README: all listed values are machine-learned estimates of what the stated method would give and should not be cited as calculations or measurements. Some random noise has been added.

The value we adopt for the surrogate HSE06 pair binding strength (energy by which the neutral pair lies below its separate neutral constituents) of Te on the O sublattice immediately neighbouring substitutional N on the O site in Ga2O3 is 0.22 eV.
The value we adopt for the surrogate r2SCAN bulk-to-interface transfer energy (dopant energy at the best interface site minus that in the semiconductor) of NbRh3 (relaxed from COD 1539040) on Si(001) with one Al atom in an interstitial position at the interface (remark: an idealized interface) is -3.1 eV.
The neutral-state binding energy for Br on the Se sublattice with a single Ta atom replacing Zn as its nearest neighbour in zinc-blende ZnSe, according to surrogate HSE06, is 0.11 eV.
For the interface segregation energy (lowest-energy interface site minus semiconductor bulk site) of the F_i defect at the Nb/Si(001) interface (remark: an idealized interface), surrogate r2SCAN yields -1.6 eV.
At the surrogate r2SCAN level, the relaxed separation work (lower of the values for leaving the impurity on the film or on the substrate) for the interface between Cr(110) and sinoite-type Si2N2O(110) containing 1.3e15 O atoms per square centimetre (remark: not checked against measurements) is about 1.2 J/m2.
